## CaCuP in P6<sub>3</sub>/mmc, carbon substituting for phosphorus (CP), at the chemical potential limit most favorable to the defect
ML-r2SCAN with HSE06 band edges results
remark: further charges may be stable
formation energy for E<sub>F</sub> in the middle of the band gap: 1.77 eV

## GaSe (0001) (P-6m2) with a Sr<sub>3</sub>As<sub>4</sub> (010) (Fdd2) overlayer, coincidence cell 2
ML-r2SCAN+rVV10 results
remark: this method failed a lab check
work of separation: 0.30 J m⁻²

## Sn<sub>2</sub>Se<sub>2</sub>S in Immm
ML-DFT-r2SCAN results
remark: without LO-TO splitting
top zone-centre optical mode: 231 cm-1

## SrSiN<sub>2</sub> in Cmce, strontium self-interstitial (Sr<sub>i</sub>)
ML-r2SCAN with HSE06 band edges results
remark: further charges may be stable
E(+1/0) - E<sub>VBM</sub>: 3.59 eV